These calculated values have been blurred a little, so none is exact.

As for Sb substituting for Ge at the interface between GaAs and the Ge(001) substrate (0.78×10¹⁴ atoms/cm²), the interfacial segregation energy (Ge bulk reference) with approximate r2SCAN meta-GGA comes out at about -0.06 eV.
Note on thallium occupying Ge or Si lattice sites at the interface of Si$_{0.5}$Ge$_{0.5}$ on (001)-oriented silicon (1.69×10¹⁴ atoms/cm²) (remark: the alloy is an ordered stand-in): energy of segregation to the interface from within Si$_{0.5}$Ge$_{0.5}$ with approximate HSE06 hybrid DFT is about 0.04 eV.
Going by approximate HSE06 hybrid DFT, the energy of segregation to the interface from within Al$_{0.5}$Ga$_{0.5}$As for P_As at the Al$_{0.5}$Ga$_{0.5}$As/GaAs(001) interface (1.56×10¹⁴ atoms/cm²) should be about 0.0 eV.
The approximate r2SCAN meta-GGA result for the interfacial segregation energy (Ge bulk reference) of the Si$_{0.5}$Ge$_{0.5}$/Ge(001) heterojunction with an interfacial Ge or Si atom replaced by Pb (0.78×10¹⁴ atoms/cm²) (remark: the alloy is an ordered stand-in) is about -0.06 eV.
The approximate HSE06 hybrid DFT functional places the interfacial segregation energy (Si bulk reference) for tellurium occupying Ge or Si lattice sites at the interface of Si$_{0.75}$Ge$_{0.25}$ on (001)-oriented silicon (1.69×10¹⁴ atoms/cm²) (remark: the alloy is an ordered stand-in) at about -0.1 eV.
In approximate r2SCAN meta-GGA, the interfacial segregation energy (Ge bulk reference) associated with Cl as an interstitial at the interface of GaAs on Ge(110) (1.46×10¹⁴ per cm²) is about -0.40 eV.
With the approximate r2SCAN meta-GGA functional, the interfacial segregation energy (Ge bulk reference) for H as an interstitial at the interface of Ge on Si(001) (1.69×10¹⁴ per cm²) works out to -0.27 eV.
Next is Te_As at the AlAs/GaAs(001) interface (1.56×10¹⁴ atoms/cm²), where approximate HSE06 hybrid DFT puts the energy of segregation to the interface from within AlAs at 0.00 eV.
Note on selenium substituted for germanium or silicon at the interface of Ge grown on Si(110) (1.59×10¹⁴ atoms/cm²): interfacial segregation energy (Ge bulk reference) with approximate r2SCAN meta-GGA is 0.00 eV.
Approximate HSE06 hybrid DFT predicts the energy of segregation to the interface from within Si$_{0.5}$Ge$_{0.5}$ for an interstitial Cl atom at the Si$_{0.5}$Ge$_{0.5}$-on-Si(111) interface (1.95×10¹⁴ atoms/cm²) (remark: the alloy is an ordered stand-in) to be 0.0 eV.
For the O interstitial at the interface between the Ge layer and the underlying Si$_{0.25}$Ge$_{0.75}$(001) (1.59×10¹⁴ atoms/cm²) (remark: the alloy is an ordered stand-in), the interfacial segregation energy (Ge bulk reference) at the approximate r2SCAN meta-GGA level of theory is -1.81 eV.
Within approximate r2SCAN meta-GGA, the energy of segregation to the interface from within Si$_{0.75}$Ge$_{0.25}$ for Pb substituting for Ge or Si at the Si/Si$_{0.75}$Ge$_{0.25}$(001) interface (1.66×10¹⁴ atoms/cm²) (remark: the alloy is an ordered stand-in) comes to about -0.04 eV.
For arsenic occupying Ge or Si lattice sites at the interface of Si$_{0.5}$Ge$_{0.5}$ on (111)-oriented silicon (0.65×10¹⁴ atoms/cm²) (remark: the alloy is an ordered stand-in), approximate r2SCAN meta-GGA gives the energy of segregation to the interface from within Si$_{0.5}$Ge$_{0.5}$ as -0.09 eV.
